* Ni3GeSe2 in P63/mmc, (11-20) surface: ML-r2SCAN+rVV10 surface energy 1.09 J/m2
* monoclinic CsRb<sub>2</sub>PaS<sub>4</sub> in C2/m, (001) slab: ML-DFT (r2SCAN) surface energy 0.28 J/m2
* tetragonal Cu<sub>2</sub>Fe in I4/mcm, (001) slab: ML-DFT (r2SCAN) surface energy 1.88 J/m2
* tetragonal Li<sub>3</sub>Zn<sub>4</sub>AsS<sub>8</sub> in P-4, (101) slab: ML-DFT (r2SCAN) surface energy 0.46 J/m2